These calculated values have been blurred a little, so none is exact.

The approximate DFT-r2SCAN value of the E_m (3D, upper bound) for diffusion of interstitial Si in hexagonal La2O3 (net charge +4) (remark: The lowest form's or the saddle's largest moves, in the smaller cell and then in HSE06, add up to over 0.8 Å, so HSE06's value is less sure) is about 3.8 eV.
Entry for diffusion of interstitial Si in rutile GeO2 (doubly positive) (remark: At the lowest form or the saddle a carrier is only weakly bound, and spreads over much of the supercell): approximate DFT-r2SCAN E_m (3D, upper bound) = 1.86 eV.
The E_m (3D, upper bound) that approximate DFT-r2SCAN assigns to diffusion of interstitial Ti in wurtzite AlN (doubly positive, unpaired electrons: 2) (remark: r2SCAN's barrier changed by +0.32 eV from the smaller supercell to the larger, so it may not be converged in the cell's size; The lowest form's or the saddle's largest moves, in the smaller cell and then in HSE06, add up to over 0.8 Å, so HSE06's value is less sure) is 2.44 eV.
For Ar migration by the interstitial mechanism in Al2O3 (R-3c, corundum, charge 0) (remark: The lowest form's or the saddle's largest moves, in the smaller cell and then in HSE06, add up to over 0.8 Å, so HSE06's value is less sure), approximate DFT-r2SCAN gives the E_m (3D, upper bound) as 2.5 eV.
